ML-r2SCAN predicts that Re2P deposited on AlN(10-10) has an interfacial energy σ of 2.4 J/m².